Wherever a method is named below, the value is a machine-learned estimate of what it would give, not a calculation or measurement. Some random noise has been added.

Using estimated HSE06 hybrid DFT, we find that the binding energy (energy released on pairing) for neutral pair from neutral constituents for the complex formed by a copper dopant on a molybdenum site and an antimony dopant on a molybdenum site (Cu_Mo–Sb_Mo) in 2H-molybdenum disulfide is 0.4 eV.
For aluminum in an interstitial position next to hydrogen in an interstitial position (Al(i)–H(i)) in tetragonal SrTiO3 (I4/mcm, tetragonal), estimated HSE06 hybrid DFT gives the complex binding energy (> 0 is attractive) for neutral pair from neutral constituents as 0.71 eV.
The predicted pairing energy (> 0 is attractive) for neutral defects for the O(i)-Fe(i) complex in CdTe, using estimated HSE06 hybrid DFT, is 2.64 eV.
The table lists the estimated HSE06 hybrid DFT complex binding energy for neutral pair from neutral constituents (energy released on pairing) for Bi on B's site next to N on As's site in cubic BAs (F-43m) as about 2.7 eV.
For interstitial B paired with Ga replacing Ge in tetragonal germanium oxide, the estimated HSE06 hybrid DFT E_bind for neutral defects (positive = bound) is about 3.9 eV.
Density functional theory with estimated HSE06 hybrid DFT puts the binding energy Eb (energy cost of separating the pair) for neutral pair from neutral constituents for the Auᵢ-Hᵢ associate in monoclinic hafnium oxide at 2.6 eV.
Based on estimated HSE06 hybrid DFT, the binding energy (energy cost of separating the pair) for neutral defects for S on O's site next to interstitial Ta in wurtzite ZnO (P63mc) is estimated at -0.7 eV.
In the case of a nearest-neighbor $\mathrm{W_{i}}$–$\mathrm{Va_{O}}$ pair in rhombohedral AlLaO$_3$, the pair binding energy (neutral pair from neutral constituents, isolated defects minus complex) from estimated HSE06 hybrid DFT is 2.99 eV.
The Eb (neutral defects, positive = bound) that estimated HSE06 hybrid DFT assigns to Si on O's site next to interstitial Cl in anatase TiO2 (I41/amd) is about 3.3 eV.
With exchange and correlation described by estimated HSE06 hybrid DFT, the association energy (isolated defects minus complex) for neutral defects for Se on Sb's site next to interstitial B in zinc-blende GaSb (F-43m) is about 1.3 eV.
If you need the association energy for neutral pair from neutral constituents (> 0 is attractive) for a carbon-for-oxygen substitution paired with interstitial carbon in α-quartz GeO2 (P3_121), estimated HSE06 hybrid DFT gives 3.8 eV.
Based on estimated HSE06 hybrid DFT, the pairing energy (positive = bound) for neutral pair from neutral constituents for the Mo_B–Sr_B pair in h-boron nitride (P63/mmc) is estimated at 2.5 eV.
Within estimated HSE06 hybrid DFT, the binding energy (positive means attraction) for neutral pair from neutral constituents for a W-on-Sn substitution paired with a Si-on-Sn substitution in cassiterite (SnO2) comes to 0.5 eV.
The estimated HSE06 hybrid DFT number for the binding energy (positive if they attract) (between neutral defects) of a complex of a N dopant on an O site and a vanadium dopant on a Be site in bromellite (beryllium oxide) is about 7.58 eV.
Estimated HSE06 hybrid DFT puts the binding energy (positive if they attract) (between neutral defects) for an oxygen–rhenium defect pair (O$_{\mathrm{i}}$–Re$_{\mathrm{Hf}}$) in ferroelectric orthorhombic hafnium(IV) oxide at 2.13 eV.
